Estimated by a model fitted to DFT

When the La(001)–TiAl-terminated Ti3AlC(111) (antiperovskite type) interface is calculated with surrogate r2SCAN+rVV10 (remark: this method has passed no lab check, and failed one on pairs that react), the work of separation is 2.53 J m-2.

When Mg2Sn(110) on top of TiNiSn(110) is calculated with surrogate r2SCAN+rVV10, the work of separation is 1.9 J m-2.

When AlN(0001)A on top of MgPSe3(0001) is calculated with surrogate r2SCAN+rVV10, the work of separation is 0.82 J m-2.

We ran surrogate r2SCAN+rVV10 on Pm-3m ThTe(110) on R-3m PtCoO2(0001) and found that its work of separation is 4.81 J m-2.

We ran surrogate r2SCAN+rVV10 on Pnma IrGe(001) on R-3 La4Ti3O12(01-12) (remark: this method failed a lab check: work of separation) and found that its work of separation is 1.19 J m-2.

We ran surrogate r2SCAN+rVV10 on P63/mcm Hf5Al3N(10-10) on Cmcm ZrSi2(021) and found that its work of separation is 3.08 J m-2.

We ran surrogate r2SCAN+rVV10 on NdB3O6(10-1) on top of AgCuS(010) and found that its work of separation is 0.45 J m-2.

When LaPd3(111) on top of Ag(100) is calculated with surrogate r2SCAN+rVV10, the work of separation is 2.17 J m-2.

We ran surrogate r2SCAN+rVV10 on ZrTe2(0001) on top of Ag2F(10-10) and found that its work of separation is 0.68 J m-2.

When V3Si(110) on top of RbAu(110) is calculated with surrogate r2SCAN+rVV10 (remark: this method failed a lab check: work of separation), the work of separation is 1.64 J m-2.

When PtSi(100) on top of PdCu3(100) is calculated with surrogate r2SCAN+rVV10, the work of separation is 3.27 J m-2.

We ran surrogate r2SCAN+rVV10 on the Be(0001)–CoSi2(111) (fluorite type) interface (remark: this method has passed no lab check, and failed one on pairs that react) and found that its work of separation is 2.55 J m-2.

When Mg(10-10) on top of cubic ZnS(100) is calculated with surrogate r2SCAN+rVV10 (remark: this method failed a lab check: work of separation), the work of separation is 1.14 J m-2.

When Cmc21 BaZnF4(010) on Pnma LaYO3(100) is calculated with surrogate r2SCAN+rVV10, the work of separation is 0.96 J m-2.

We ran surrogate r2SCAN+rVV10 on CsCuO(100) on top of Y2Ti2O7(100) and found that its work of separation is 0.99 J m-2.

When GaAs(110) on top of AgInS2(110) is calculated with surrogate r2SCAN+rVV10, the work of separation is 1.38 J m-2.

We ran surrogate r2SCAN+rVV10 on cubic CuI(111)B on top of RuGa2(001) and found that its work of separation is 0.72 J m-2.

We ran surrogate r2SCAN+rVV10 on Pm-3m TiRu(100) on P6/mmm TiB2(0001) and found that its work of separation is 6 J m-2.

We ran surrogate r2SCAN+rVV10 on Fd-3m Si(110) on P21/m HfSe3(001) and found that its work of separation is 0.76 J m-2.

We ran surrogate r2SCAN+rVV10 on W5Si3(100) on top of AgTaF6(001) (remark: this method failed a lab check: work of separation) and found that its work of separation is 1.65 J m-2.

When Nb2O5(100) on top of AlN(11-20) is calculated with surrogate r2SCAN+rVV10, the work of separation is 2.58 J m-2.

When ScAl3(100) on top of Sc3InN(100) is calculated with surrogate r2SCAN+rVV10, the work of separation is 2.51 J m-2.

When Ta(111) on top of Cr3C(010) is calculated with surrogate r2SCAN+rVV10, the work of separation is 5.85 J m-2.

When YB2(11-20) on top of Sc3InN(110) is calculated with surrogate r2SCAN+rVV10, the work of separation is 2.46 J m-2.